At the ML-DD-RSH-CAM level, Cl_O in monoclinic niobium(V) oxide (Nb2O5) [C2/c] (remark: further charges may be stable) shows a transition level above valence band (+1/0) of 4.06 eV.
At the ML-r2SCAN level, a (331)-oriented surface of cubic Au6SiBi2 [Fm-3m] shows a surface energy of 0.53 J/m².
At the ML-r²SCAN+rVV10 level, Co2Al9 (001) grown on Ni3C (10-14) (remark: this method failed a lab check) shows a work of separation of 4.57 J/m².
At the ML-HSE06 level, trigonal Y4Zn3Ge8PdRu4 [P3m1] shows an estimated band gap of 0.00 eV.
At the ML-r²SCAN+U+rVV10 and HSE06 level, monoclinic FeSeBr7 [Pc] shows an electronic permittivity of 4.31.
At the ML-r2SCAN level, orthorhombic sodium scandium tin oxide NaScSnO4 [Pmc21] shows an electronic permittivity by r2SCAN of 3.70.
According to ML-r2SCAN, tetragonal Hf-Mn-Ag compound Hf3Mn2Ag [P4/mmm] has a shear modulus of 50 GPa.
According to ML-r²SCAN+D3, amorphous Ge8As14Sb8Te49Se21 (at.%) (remark: a learned potential made the glass) has an estimated gap without tail states of 1.11 eV.
According to ML-r2SCAN, cubic hafnium lithium sulfide HfLi6S8 [Fm-3m] has an estimated band gap of 1.43 eV.
According to ML-r²SCAN+rVV10, a neutral Sn vacancy in RhAgHgSn [F-43m] (Sn-rich) has a formation energy of 0.46 eV.
According to ML-r2SCAN, amorphous Zn43Fe30Nb20W7 (at.%) (remark: a learned potential made the glass) has a density of 8.84 g/cm³.
According to ML-r²SCAN with HSE06 band edges, V_O in tetragonal perovskite SrTcO3 (remark: further charges may be stable) has a transition level above valence band (0/-1) of 2.21 eV.
According to ML-r2SCAN, monoclinic thallium molybdate (Tl2MoO4) [C2] has a static dielectric constant of 18.3.
According to ML-r²SCAN+rVV10 with HSE06 band edges, a Bi (0001) coating on rutile-type MgF2 (100) has an electron barrier of 2.29 eV.
At the ML-r2SCAN level, orthorhombic chromium nickel platinum oxide Cr3NiPt7O3 [Pbcn] shows a formation energy of -0.66 eV per atom.
According to ML-r2SCAN, orthorhombic Ba2GeF8 [Imma] (remark: without LO-TO splitting) has a highest zone-center phonon of 637 cm⁻¹.
At the ML-r²SCAN+rVV10 level, the (10-10) surface of MgIn2P2 [P63/mmc] shows a surface energy of 0.85 J/m².
According to an ML model of a dielectric-dependent hybrid + spin-orbit coupling, a KTaO3/CaZr0.5Ti0.5O3 heterostructure, (001) orientation, at the in-plane lattice constant of SrTiO3 (remark: this method failed a lab check) has an electron barrier from the first layer into the second of 1.01 eV.
According to ML-r²SCAN+rVV10 with HSE06 band edges, Pd (110) on top of Nb2O5 (100), lattice match 2 (remark: this method failed a lab check) has an electron barrier of 0.52 eV.
At the ML-HSE06 level, Pb3O2(SO3) [Cmc21] shows an electronic permittivity of 4.47.
According to ML-r2SCAN, a (10-10)-oriented surface of hexagonal Ga(ClO3)3 [P63] (from the bulk band edges) has an ionization energy of 9.30 eV.
At the ML-r2SCAN level, monoclinic iron osmium silicide FeOsSi2 [P21] shows an estimated band gap of 0.00 eV.
According to ML-r2SCAN, trigonal Eu9Hf6Zr6Cu12Sn3Sb14 [P3] has a shear modulus of 46.9 GPa.
At the ML-HSE06 level, Y3RuSb6 [P21] shows an estimated band gap of 0.00 eV.
At the ML-r2SCAN level, a single nickel impurity atom in body-centered tetragonal indium shows a heat of solution from its element of 0.95 eV.
According to ML-r2SCAN, the Co_Ca–Ca_Co double antisite in tetragonal calcium cobalt germanide CaCoGe [P4/nmm] (charge: 0) has an energy to exchange two nearby atoms of 3.76 eV.
At the ML-r²SCAN+rVV10 level, LiAlS2 [I-42d] shows a mean lattice thermal conductivity with one isotope of each element at 300 K by the Boltzmann equation in r2SCAN of 19.7 W/(m K).
At the ML model of the study of adsorption in HSE06+D4 (starting from r²SCAN's structures) level, a (01-12)-oriented surface of rhombohedral Ce-Ir compound Ce2Ir7 [R-3m] shows an adsorption energy of O by HSE06+D4 of -1.28 eV.
According to ML-r2SCAN, a (101)-oriented surface of orthorhombic Y-Pt-Cu-Au compound YPt2Cu7Au3 [Imm2] has a surface energy of 1.38 J/m².
According to ML-r²SCAN and r²SCAN+rVV10, monoclinic RhTeCl [C2/m] has an electronic permittivity of 9.7.
At the ML-r²SCAN+rVV10 level, the (100) surface of Ba4Na2SrP6 [P23] (from the bulk band edges) shows an ionization energy of 2.87 eV.
At the ML-r2SCAN level, hexagonal terbium gold germanide TbAuGe [P63mc] shows a plasma frequency of 1.40 eV.